1. K2ZrTe3 in C2/m: ML-r²SCAN+rVV10 estimated Eg 1.11 eV
2. RbAlOSe in P-1: ML-HSE estimated Eg 3.87 eV
3. WRu3Ga2 in P4/mmm: ML-r²SCAN bulk modulus K 257 GPa
4. YTa3O6(11-21) in P-62m: ML-r²SCAN ionisation energy 3.62 eV
5. olivine-type Mg2GeSe4, interstitial Ge, in the growth environment that most promotes this defect: ML-r²SCAN with HSE06 band edges (remark: further charges may be stable) defect formation energy at mid-gap 2.08 eV
6. Pm-3m ScPd3(111) on Fd-3m Si(110): ML-r²SCAN+rVV10 (remark: this method failed a lab check) interface separation energy 3.44 J/m²
7. α-BiNbO4 (010)/rhombohedral BaTiO3 (11-20) junction: ML-r²SCAN+rVV10 with HSE06 band edges VBO (BiNbO4 relative to BaTiO3) 0.31 eV
8. a-Hf0.78Si0.13Ti0.09O0.743N0.838: ML-r²SCAN with HSE06's shift (remark: a learned potential made the glass; this method failed a lab check) estimated Tauc gap energy ET 3.14 eV